Approximate values: calculated results with some random noise added.

Approximate HSE06 puts the interfacial segregation energy relative to bulk Si0.5Ge0.5 for Sn in place of Ge or Si at the interface of Si0.5Ge0.5 on Ge(001) (1.55×10¹⁴ per cm²) (remark: the alloy is an ordered stand-in) at 0.0 eV.
With approximate r2SCAN, the interfacial segregation energy relative to bulk Si0.75Ge0.25 for Tl substituting for Ge or Si at the Si/Si0.75Ge0.25(001) interface (0.83×10¹⁴ per cm²) (remark: the alloy is an ordered stand-in) is about -0.06 eV.
The value we adopt for the approximate r2SCAN E_seg (from bulk Ge) of Na as an interstitial at the interface of Si0.5Ge0.5 on Ge(001) (1.55×10¹⁴ per cm²) (remark: the alloy is an ordered stand-in) is 0.0 eV.
With approximate r2SCAN, the interfacial segregation energy relative to bulk GaN for F as an interstitial at the interface of Al0.25Ga0.75N on GaN(0001) (0.95×10¹⁴ per cm²) is -0.1 eV.
Approximate HSE06 puts the E_seg (from bulk Si) for Zn in place of Ge or Si at the interface of Si0.5Ge0.5 on Si(001) (1.69×10¹⁴ per cm²) (remark: the alloy is an ordered stand-in) at about -0.5 eV.
Our approximate r2SCAN estimate of the interfacial segregation energy relative to bulk AlAs for P in place of As at the interface of AlAs on GaAs(001) (0.78×10¹⁴ per cm²) is about 0.0 eV.
Method: approximate HSE06; property: E_seg (from bulk Si); structure: O as an interstitial at the interface of Si0.75Ge0.25 on Si(001) (1.69×10¹⁴ per cm²) (remark: the alloy is an ordered stand-in; a nearly equal site gives another shift); value: -0.1 eV.
Within the approximate r2SCAN approximation, the interfacial segregation energy relative to bulk Al0.5Ga0.5As for Al0.5Ga0.5As on (001) GaAs with Te substitution for As at the interface (1.56×10¹⁴ per cm²) takes the value -0.06 eV.
For the GaP/Si(001) heterojunction with Pb replacing an interfacial Si atom (1.69×10¹⁴ per cm²), the E_seg (from bulk Si) at the approximate r2SCAN level of theory is -0.07 eV.
